ML estimates for possibly hypothetical materials.

ML-r2SCAN+rVV10 with HSE06 band edges predicts that VS2/MoTe2 monolayer (remark: this method failed a lab check) has a Schottky barrier height for electrons of 1.30 eV.

ML-r2SCAN meta-GGA gives amorphous Sn51Te29Ag20 oxide (remark: a learned potential made the glass) a static dielectric constant ε_0 of 16.1.

ML-r2SCAN meta-GGA gives amorphous Ni80P11Co6Y3 (remark: a learned potential made the glass) a material density of 8.37 g cm⁻³.

ML-r2SCAN+D3 gives non-crystalline Se56S22Si12Ga10 (remark: a learned potential made the glass) an estimated band gap E_g excluding band-tail states of 1.72 eV.

ML-r2SCAN+rVV10 with HSE06 band edges predicts that Au(110)/MoSSe monolayer (S side down) (remark: this method failed a lab check) has a Schottky barrier height for electrons of 0.38 eV.

ML-r2SCAN meta-GGA gives NaInP (C2/m) a K_0 of 35.4 GPa.

ML-r2SCAN+rVV10 with HSE06 band edges gives Sn(100) on Ta3N5(011) (pseudobrookite structure) a Schottky barrier height for electrons of 0.00 eV.

ML-r2SCAN meta-GGA gives a neutral O vacancy in AgCaFeReO6 (Pmmm) (O-rich) a formation enthalpy of 3.56 eV.

ML-r2SCAN+rVV10 gives Ge at infinite dilution in rhombohedral Bi (R-3m) an E_sol relative to the pure solute element of 0.67 eV.

ML-r2SCAN with HSE06 band edges predicts that a cobalt atom occupying a sulfur lattice site in tetragonal thallium copper gallium sulfide TlCuGa2S4 (I-4) (remark: further charges may be stable) has an acceptor ionization energy (1−/0) of 1.22 eV.

ML-r2SCAN+rVV10 predicts that non-crystalline Ta0.82P0.18O2.25N0.17 (remark: a learned potential made the glass) has a material density of 6.71 g cm⁻³.

ML-r2SCAN meta-GGA predicts that hexagonal manganese iron boride MnFe6B4 (P-6m2) has a formation energy of -0.17 eV per atom.

ML-r2SCAN meta-GGA predicts that amorphous SiO2/HfO2 with an oxide layer of 50% La and 50% Gd, at 3.6×10¹⁴ cations/cm² (remark: a learned potential made the glass; this method failed a lab check; the HfO2 is largely crystalline) has a gate threshold voltage shift of -0.564 V.

ML-r2SCAN+rVV10 with HSE06 band edges predicts that Fm-3m Rh(110) on P-3m1 SrZn2As2(0001), fit 2 (remark: this method failed a lab check) has a Schottky barrier height for electrons of 0.57 eV.

ML-HSE06 hybrid DFT gives Dy12Ge5S28 (P1) an ε_inf of 6.68.

ML-r2SCAN meta-GGA gives monoclinic ErHfBiSO4 (Pc) (remark: without LO-TO splitting) a highest optical phonon frequency at Γ of 681 cm^-1.